ML estimates for real and hypothetical materials (not calculations)

| crystal | space group | functional | high-frequency dielectric constant |
|---|---|---|---|
| RbCd(NO2)3 | R3 | ML-r²SCAN+U and HSE06 | 2.59 |